To the reader: each result here is what a machine-learned model estimates the named functional would give, not a calculation or measurement. Some random noise has been added.

In the ML-estimated r²SCAN description of Sn(100)/C49-type TiSi2(001) with 2/3 ML of silicon between film and substrate (remark: not checked against measurements), the impurity-modified work of separation is 0.65 J/m^2.
Here the Eb for neutral pair from neutral constituents (isolated defects minus complex) for Br on Si's site next to C on Ge's site in zinc-blende SiGe (F-43m, an ordered alloy) is given by ML-estimated HSE06 as 1.2 eV.
Our ML-estimated HSE06 estimate of the binding energy E$_{b}$ (> 0 is attractive) for neutral pair from neutral constituents for the $\mathrm{Mn_{Si}}$–$\mathrm{Sc_{i}}$ complex in Si is about 2.1 eV.
What does ML-estimated HSE06 give for the complex binding energy (neutral pair from neutral constituents, energy cost of separating the pair) of Al on Ge's site next to interstitial Zr in diamond-cubic Ge (Fd-3m)? 2.0 eV.
ML-estimated r²SCAN | substitutional carbon in the interfacial region of TiCu2Al (relaxed from COD 1541231)/Si(111) (remark: an idealized interface) | interfacial segregation energy | about -0.6 eV
The interfacial work of separation obtained with ML-estimated r²SCAN for Au(001) on IrO2(110) with hydrogen at a dose of 1.3e15 cm^-2 between them (remark: not checked against measurements) is 0.1 J/m^2.
Based on ML-estimated r²SCAN, the interface segregation energy (referenced to the dopant inside the semiconductor, negative if the best interface site attracts it) for a single beryllium atom replacing Si at the interface of TaGe2 on Si(100) (remark: an idealized interface) is estimated at -1.62 eV.
At the ML-estimated HSE06 level, the binding energy E_b for neutral defects (positive if bound) for Ru on Ge's site next to interstitial H in zinc-blende SiGe (F-43m, an ordered alloy) is 1.94 eV.
Evaluating the binding energy of the complex (isolated defects minus complex) for neutral pair from neutral constituents for a substitutional C impurity at the O site complexed with interstitial Mo in rutile (TiO2) with ML-estimated HSE06 gives 3.90 eV.
